These calculated values have been blurred a little, so none is exact

polar orthorhombic HfO2 (Pca21), complex of a La atom occupying a Hf site and a N_O substitution by approximate HSE06 (remark: La_Hf–N_O(+4) has rearranged away from the named sites; La_Hf–N_O(+4) may not be converged; the host may rearrange around La_Hf(+2); the host may rearrange around N_O(+7); N_O(+7) may not be converged) => binding energy (positive if they attract) (Fermi level at the host's own trapped hole's level) 0.67 eV